{"compound": "RbBaRhH6", "space_group": "F-43m", "method": "ML-r²SCAN", "mean electron effective mass [m_e]": 0.79}
{"compound": "orthorhombic scandium orthotantalate", "space_group": "Cmmm", "method": "ML-r²SCAN", "mean electron effective mass [m_e]": 0.85}
{"compound": "Si16H17AlBrNO", "space_group": "P-1", "method": "ML-r2SCAN+rVV10", "mean electron effective mass [m_e]": 1.94}
{"compound": "monoclinic Be₃Cd₂HO₅", "space_group": "Cm", "method": "ML-r²SCAN", "mean electron effective mass [m_e]": 0.56}
{"compound": "K10Mg3Zn2H5F15", "space_group": "P1", "method": "ML-r²SCAN", "mean electron effective mass [m_e]": 0.99}
{"compound": "Y2TeO6", "space_group": "P21/c", "method": "ML-r²SCAN", "mean electron effective mass [m_e]": 0.82}
{"compound": "triclinic YSeO₄F", "space_group": "P1", "method": "ML-r²SCAN", "mean electron effective mass [m_e]": 0.91}
{"compound": "CdGa4As4S", "space_group": "P-3", "method": "ML-r²SCAN", "mean electron effective mass [m_e]": 0.073}
{"compound": "monoclinic ZnInGa₂As₃Te", "space_group": "Pc", "method": "ML-r2SCAN+rVV10", "mean electron effective mass [m_e]": 0.065}
{"compound": "monoclinic C₁₆Ag₈O₈Th", "space_group": "C2/c", "method": "ML-r2SCAN+rVV10", "mean electron effective mass [m_e]": 1.07}
{"compound": "tetragonal K₂AuBr₅", "space_group": "I4mm", "method": "ML-r2SCAN+rVV10", "mean electron effective mass [m_e]": 0.90}
{"compound": "Rb4O3", "space_group": "Cm", "method": "ML-r2SCAN+rVV10", "mean electron effective mass [m_e]": 1.06}
{"compound": "triclinic C₁₆H₈F₈I₄Se₂", "space_group": "P1̄", "method": "ML-r2SCAN+rVV10", "mean electron effective mass [m_e]": 2.63}
{"compound": "orthorhombic ordered K₀.₇₅Li₀.₂₅Ge", "space_group": "Pnma", "method": "ML-r²SCAN", "mean electron effective mass [m_e]": 0.68}
{"compound": "Hf2ZrN4", "space_group": "Pnma", "method": "ML-r²SCAN", "mean electron effective mass [m_e]": 0.51}
{"compound": "orthorhombic CaZnO₂", "space_group": "C222₁", "method": "ML-r2SCAN+rVV10", "mean electron effective mass [m_e]": 0.39}